- Ba<sub>2</sub>Na<sub>5</sub>Sr<sub>3</sub>P<sub>5</sub> (R3, No. 146): ML-r2SCAN0 static dielectric constant ε<sub>0</sub> 15.3
- Cs1 H1 O4 S1(001) (I222, #23), from the bulk band edges: ML-HSE06 IP 7.74 eV
- Cd2Mn(CN)6 (P-31m), at 300 K: ML-r2SCAN lattice thermal conductivity κ<sub>pure</sub> of isotopically pure material 1.96 W/(m·K)
- ZnSn<sub>2</sub>F<sub>6</sub> (C2/c, No. 15): ML-HSE06 predicted band gap 4.67 eV
- Co(0001)/WB(112): ML-r2SCAN+rVV10 (remark: this method failed a lab check) separation work 4.37 J/m²
- InGa3Sb4 (P-43m): ML-r2SCAN+rVV10 hole effective mass m<sub>h</sub>* 0.297 m_e
- amorphous Ta42Sb38Sc20 oxide: ML-HSE06 (remark: a learned potential made the glass) predicted band gap E<sub>g</sub> including band-tail states 4.42 eV
- Sr<sub>3</sub>Y<sub>2</sub>Cu<sub>2</sub>Au<sub>2</sub>S<sub>8</sub> (Cmcm, No. 63): ML-r2SCAN (remark: without LO-TO splitting) highest phonon wavenumber at q = 0 (without LO–TO splitting) 341 1/cm
- Sc<sub>5</sub>ZrAl<sub>6</sub> (Immm, No. 71): ML-r2SCAN predicted band gap 0.00 eV
- amorphous Ta2O5-TiO2-TeO2 (molar ratio 25:47.5:27.5): ML-r2SCAN+rVV10 (remark: a learned potential made the glass) formation energy per atom -2.72 eV atom⁻¹
- 1L WSi<sub>2</sub>N<sub>4</sub> contacted by Ni(111): ML-r2SCAN+rVV10 with HSE06 band edges (remark: this method failed a lab check) Φ<sub>Bn</sub> 0.78 eV
- Li<sub>3</sub>TiTe<sub>3</sub>Pd<sub>4</sub> (P4/mmm, No. 123), (103) face: an ML model of the study of adsorption in HSE06+D4 (starting from r2SCAN's structures) HSE06-D4 E<sub>ad</sub> of O -1.03 eV
- NaMo<sub>2</sub>S<sub>6</sub> (C2/m, No. 12), (20-1) face: ML-r2SCAN+rVV10 workfunction 5.10 eV
- NaTl<sub>2</sub>LaF<sub>6</sub> (R-3, No. 148): ML-r2SCAN enthalpy of formation -3.12 eV atom⁻¹
- amorphous Si<sub>0.54</sub>Mg<sub>0.26</sub>B<sub>0.2</sub>O<sub>x</sub>N<sub>y</sub> (N/(N+O) = 0.27): ML-r2SCAN (remark: a learned potential made the glass) ε<sub>s</sub> 6.51
- amorphous Si<sub>0.88</sub>B<sub>0.06</sub>Mg<sub>0.03</sub>Zn<sub>0.03</sub>O<sub>x</sub>N<sub>y</sub> (N/(N+O) = 0.4): ML-r2SCAN (remark: a learned potential made the glass) ε<sub>s</sub> 5.84
- amorphous Hf64Zr16Al14Ti6 oxide: ML-r2SCAN with HSE06's shift (remark: a learned potential made the glass; this method failed a lab check) predicted Tauc band gap 4.56 eV
- Sr<sub>43</sub>Zr<sub>57</sub> glass: ML-r2SCAN (remark: a learned potential made the glass; the modulus is about 15% above a fully relaxed glass's) Young's modulus E 26.6 GPa
- Mg<sub>2</sub>Mn<sub>2</sub>CdS<sub>5</sub> (Pmc2<sub>1</sub>, No. 26): ML-r2SCAN+rVV10 (remark: without LO-TO splitting) highest phonon wavenumber at q = 0 (without LO–TO splitting) 362 1/cm
- Ba<sub>6</sub>NbCuAgIrO<sub>12</sub> (P-3, No. 147): ML-r2SCAN m<sub>e</sub>* 7.4 m_e
- BaSi6 on InP(110): ML-r2SCAN energy per unit interface area -0.42 J/m²
- BaNd<sub>2</sub>WO<sub>7</sub> (P2<sub>1</sub>/c, No. 14): ML-r2SCAN incompressibility 120 GPa
- MoN<sub>2</sub> (Fd-3m, No. 227): ML-HSE06 clamped-ion dielectric permittivity ε(∞) 10.0
- amorphous Si<sub>0.5</sub>La<sub>0.38</sub>Sc<sub>0.12</sub>O<sub>1.75</sub>: ML-r2SCAN (remark: a learned potential made the glass) predicted band gap E<sub>g</sub> including band-tail states 4.53 eV
- Al<sub>2</sub>Te<sub>2</sub>S (Imm2, No. 44): ML-r2SCAN+rVV10, quasi-harmonic to first order mean linear thermal expansion coefficient at 300 K from r2SCAN 8.6 ppm/K
- RuCr<sub>2</sub> (I4/mmm, No. 139), (211) face: ML-PBEsol workfunction 4.38 eV
- amorphous Mo44Ti36Ta15W5: ML-r2SCAN (remark: a learned potential made the glass) density (d) 9.48 g cm⁻³
- TaFe3C (Pm-3m): ML-HSE06 predicted band gap 0.00 eV
- cubic Li<sub>3</sub>Sb(111)/hexagonal CdSe(10-10): ML-r2SCAN+rVV10 with HSE06 band edges valence band offset of the film with respect to the substrate 1.61 eV
- In<sub>32</sub>P<sub>31</sub>N (P-43m, No. 215), (211) face: ML-r2SCAN+rVV10 surface energy γ 1.05 J/m²
- Zr<sub>3</sub>V<sub>5</sub> (Cmcm, No. 63), (111) face: ML-r2SCAN meta-GGA (r2SCAN) adsorption energy for *S -3.88 eV
- MoTc<sub>2</sub>Si (P4/mmm, No. 123): ML-r2SCAN incompressibility 282 GPa